Values estimated by a neural network:

| compound | space group | system | method | κ_L along c [W/(m K)] |
|---|---|---|---|---|
| Ba2ZnCd2Si2As6 | P-1 | at 300 K | ML-r²SCAN | 1.10 |